Values estimated by a neural network for materials that may not exist (not simulated directly):

Q: What does ML-DFT (PBEsol) give for Pd2PtCu4 (space group Immm)?
A: The shear modulus μ is 60 GPa.

Task: estimate the ML-r2SCAN+rVV10 result for trigonal BeSnP2 (space group P-3m1, No. 164).
Answer: shear modulus μ 42.7 GPa

Task: estimate the ML-r2SCAN+D4 result for rhombohedral Y7RuBr12 (space group R-3, No. 148).
Answer: shear modulus μ 14.7 GPa

Q: What does ML-r2SCAN+rVV10 give for monoclinic TlMgSc2S4 (space group C2/c, No. 15)?
A: The shear modulus μ is 39.7 GPa.